Predictions of a model fitted to DFT for possibly hypothetical materials (not calculations)

We ran ML-r2SCAN on a SrLaAu2(100) slab in Amm2, No. 38 and found that its surface energy γ is 0.74 J/m^2.

We ran ML-r2SCAN+rVV10 with HSE06 band edges on Co(0001) on fluorite-type BaF2(111) and found that its E_c − E_F at the interface is 3.29 eV.

When a Si13GeC14(102) slab in Pmm2, No. 25 is calculated with ML-r2SCAN, the ionization potential is 5.38 eV.

When ordered AsSe0.75S0.25 in Cmmm, No. 65 is calculated with ML-r2SCAN, the formation energy is 0.05 eV per atom.

We ran ML-r2SCAN+rVV10 on a Ba2Bi2S2Te3(001) slab in C2/m, No. 12 (from the bulk band edges) and found that its ionization potential is 5.29 eV.

When the TiAl2/AlGaN2(0001) contact is calculated with ML-r2SCAN, the interfacial energy σ is 0.22 J/m^2.

When LaRuPdSi2 in I-4m2 is calculated with ML-r2SCAN, the estimated band-gap energy is 0.00 eV.

When Sr5Ta2O10 in Pc, No. 7 is calculated with ML-r2SCAN+rVV10, the shear modulus is 55 GPa.

When the Ir(100)/1L PbI2 contact is calculated with ML-r2SCAN+rVV10 with HSE06 band edges (remark: this method failed a lab check), the E_c − E_F at the interface is 1.03 eV.

When V3Hf on amorphous SiO2 is calculated with ML-r2SCAN (remark: a learned potential made the glass; this method failed a lab check), the effective work function is 3.73 eV.

We ran ML-r2SCAN+rVV10 on C16H12ClFN2 in P-1 and found that its bulk modulus K is 12.0 GPa.

We ran ML-r2SCAN+rVV10 on Cs3RbTl4Ge4S12 in P1 and found that its CBM effective mass is 1.29 m₀.

When KVF3 in Pm-3m, No. 221 is calculated with ML-r2SCAN+U, the bulk modulus K is 77 GPa.

We ran ML-r2SCAN on the NiAl/AlAs(110) contact and found that its interfacial energy σ is 1.43 J/m^2.

We ran ML-HSE06 on a-(La2O3)0.47(SiO2)0.485(Y2O3)0.045 (remark: a learned potential made the glass) and found that its estimated band gap including tail states is 5.40 eV.

When Na4BeAg2F8 in R-3, No. 148 is calculated with ML-r2SCAN, the static relative permittivity is 6.9.

We ran ML-PBEsol on La2Si3S3N4 in P-421m, No. 113 and found that its shear modulus is 57 GPa.

When YZnInO3 in Cmcm, No. 63 is calculated with ML-r2SCAN+rVV10 (remark: without LO-TO splitting), the maximum zone-center phonon frequency (no LO-TO splitting) is 615 cm^-1.

We ran ML-r2SCAN+rVV10 on Na2In2TeS3 in C2, No. 5 and found that its shear modulus is 9.0 GPa.

When Ge2VO6 in P42/mnm, No. 136 is calculated with ML-HSE06, the ε_∞ is 4.94.

We ran ML-HSE06 on NaGdTaNbO7 in Imma, No. 74 and found that its estimated band-gap energy is 3.96 eV.

When a-(Al2O3)0.408(TiO2)0.38(SiO2)0.211 is calculated with ML-r2SCAN (remark: a learned potential made the glass), the estimated band gap including tail states is 3.13 eV.

When RbTaNb2O8 in C2/m, No. 12 is calculated with ML-HSEsol, the static relative permittivity is 14.6.

We ran ML-r2SCAN on Mn3SeS2 in C2/c (temperature: 300) and found that its directionally averaged lattice thermal conductivity κ_l at 300 K for a monoisotopic composition (Peierls–Boltzmann equation, r2SCAN) is 2.36 W/m·K.